ML-r2SCAN meta-GGA gives a (311)-oriented surface of cubic PtAg (Fd-3m, cubic) a work function Φ of 4.77 eV.
ML-r2SCAN meta-GGA predicts that a (110)-oriented surface of orthorhombic Hf2Pa4Ti5Sn5N5 (Cmmm, orthorhombic) has a work function Φ of 3.57 eV.
ML-DFT (PBEsol) gives a (110)-oriented surface of cubic TiFePtAl (F-43m, cubic) a work function Φ of 4.59 eV.
ML-r2SCAN meta-GGA predicts that the (001) surface of TiCrMnC (P4/nmm) has a work function Φ of 4.01 eV.
ML-r2SCAN meta-GGA predicts that the (102) surface of SrTi2Si2 (I4/mmm) has a work function Φ of 3.31 eV.
ML-r2SCAN meta-GGA gives the (110) surface of TiNb2C3 (I4/mmm) a work function Φ of 3.64 eV.
ML-r2SCAN meta-GGA predicts that a (131)-oriented surface of orthorhombic SrNi4Ge2 (Cmmm, orthorhombic) has a work function Φ of 3.79 eV.
ML-r2SCAN+rVV10 predicts that a (11-20)-oriented surface of hexagonal Ca2NiIn2Ge3 (P-6m2, hexagonal) has a work function Φ of 3.92 eV.
ML-r2SCAN meta-GGA gives a (100)-oriented surface of cubic LaPdSi (P213, cubic) a work function Φ of 3.35 eV.
ML-r2SCAN meta-GGA predicts that the (001) surface of YRhCu2 (Immm) has a work function Φ of 3.35 eV.
ML-r2SCAN meta-GGA gives a (011)-oriented surface of orthorhombic Sc2Cr2Ni3 (Pmmm, orthorhombic) a work function Φ of 3.48 eV.
ML-r2SCAN meta-GGA gives a (001)-oriented surface of orthorhombic Sc2HfNi4Ge4 (Immm, orthorhombic) a work function Φ of 3.46 eV.
ML-r2SCAN+rVV10 gives a (110)-oriented surface of cubic Hf4Cd2As (Fd-3m, cubic) a work function Φ of 3.96 eV.
ML-r2SCAN+rVV10 gives a (100)-oriented surface of monoclinic EuBr2F (P21, monoclinic) a work function Φ of 6.75 eV.
ML-r2SCAN meta-GGA gives the (20-3) surface of Ca8Rh2Pd (Cm) a work function Φ of 2.74 eV.
ML-r2SCAN meta-GGA gives the (11-20) surface of WTi2C2O2 (R-3m) a work function Φ of 4.28 eV.